{"formula": "Al2O3 covered by Tc", "xc": "ML-r²SCAN", "remark": "a learned potential made the glass; this method failed a lab check", "effective work function [eV]": 4.22}
{"formula": "Zn3Cr3Cl4O10", "sg": "Cmm2", "xc": "ML-r2SCAN+rVV10", "mean electron effective mass [m_e]": 9.3}
{"formula": "Td-MoTe2/phosphorene monolayer junction", "xc": "ML-r2SCAN+rVV10", "unrelaxed work of separation [J/m²]": 0.30}
{"formula": "Si0.15625Ge0.84375/Si0.96875Ge0.03125 on ZnSe(110)", "xc": "ML-HSE06+SOC", "remark": "this method failed a lab check", "electron barrier from the first layer into the second [eV]": -0.42}
{"formula": "Y5Pd2Au", "sg": "P4/ncc", "xc": "ML-r²SCAN", "bulk modulus [GPa]": 70}
{"formula": "amorphous Fe74B21Co5", "xc": "ML-r²SCAN", "remark": "a learned potential made the glass; the modulus is about 15% above a fully relaxed glass's", "Young's modulus [GPa]": 179}
{"formula": "NaCoTiO4", "sg": "P3m1", "case": "(11-20) surface", "xc": "ML-r²SCAN", "surface energy [J/m2]": 1.41}
{"formula": "Pt2Si(101) on orthorhombic SrZrO3(010)", "xc": "ML-r2SCAN+rVV10 with HSE06 band edges", "remark": "this method failed a lab check", "electron barrier [eV]": 2.39}
{"formula": "ordered Sr0.5Ca1.5AsP3O12", "sg": "P-1", "xc": "ML-HSE", "estimated band gap [eV]": 6.27}
{"formula": "Zn3P2O8", "sg": "P-1", "xc": "ML-r2SCAN+U, with HSE06's ε∞", "static dielectric constant": 8.0}
{"formula": "Mg2Ge3O8", "sg": "C2/m", "case": "Fe_Mg", "xc": "ML-r2SCAN with HSE06 band edges", "remark": "further charges may be stable", "transition level above valence band (+1/0) [eV]": 3.22}
{"formula": "Al0.75Ga0.25As0.375P0.4375Sb0.1875–Al0.875Ga0.125As heterointerface grown on AlAs(001)", "xc": "ML-HSE06+SOC", "remark": "this method failed a lab check", "electron barrier from the first layer into the second [eV]": 0.09}
{"formula": "Sc4LiS3", "sg": "I4/mmm", "xc": "ML-r2SCAN+rVV10", "bulk modulus [GPa]": 89}
{"formula": "amorphous Al62Si26K12 oxide", "xc": "ML-r2SCAN+rVV10", "remark": "a learned potential made the glass", "density [g/cm³]": 2.64}
{"formula": "Li3NaSiO4", "sg": "I4_1/a", "case": "Ca_Na", "xc": "ML-HSE", "remark": "further charges may be stable", "transition level above valence band (+1/0) [eV]": 6.04}
{"formula": "Mo3Mg2CaF24", "sg": "P2/c", "xc": "ML-r2SCAN+rVV10", "estimated band gap [eV]": 3.42}